Surrogate-model predictions

tetragonal AgLaOS (102) with a tetragonal PbTiO3 (100) overlayer by ML-predicted r²SCAN+rVV10 -> work of separation 1.56 J/m2
hexagonal Mo2GaC (0001) with an orthorhombic Ru4Si3 (001) overlayer by ML-predicted r²SCAN+rVV10 -> work of separation 5 J/m2
Pmmn Cu3Sn(100) on P4/mmm MnPt(110) by ML-predicted r²SCAN+rVV10 -> work of separation 2.92 J/m2
antifluorite Na2Te (111) with a half-Heusler YNiSb (110) overlayer by ML-predicted r²SCAN+rVV10 -> work of separation 0.74 J/m2
γ-Ni (110) with a tetragonal Mo5Si3 (101) overlayer by ML-predicted r²SCAN+rVV10 -> work of separation 4.49 J/m2
monoclinic Nb2Se3 (10-1) with a hexagonal La (0001) overlayer by ML-predicted r²SCAN+rVV10 -> work of separation 1.85 J/m2
C2/m CuAl(001) on Pnma CaSnO3(010) by ML-predicted r²SCAN+rVV10 (remark: this method failed a lab check: work of separation) -> work of separation 2.28 J/m2
cubic GaP (110) with a cubic ScS (100) overlayer by ML-predicted r²SCAN+rVV10 (remark: this method failed a lab check: work of separation) -> work of separation 1.01 J/m2
cubic FeSi (110) with an orthorhombic Ru2Si (010) overlayer by ML-predicted r²SCAN+rVV10 (remark: this method failed a lab check: work of separation) -> work of separation 4.38 J/m2
rhombohedral Sb2TeSe2 (0001) with an orthorhombic NiGe (101) overlayer by ML-predicted r²SCAN+rVV10 (remark: this method failed a lab check: work of separation) -> work of separation 1 J/m2
NaCl-type LiI (110) with a cubic FeCo (110) overlayer by ML-predicted r²SCAN+rVV10 (remark: this method failed a lab check: work of separation) -> work of separation 0.77 J/m2
monoclinic LaTaO4 (001) with a cubic Ir (100) overlayer by ML-predicted r²SCAN+rVV10 (remark: this method failed a lab check: work of separation) -> work of separation 1.07 J/m2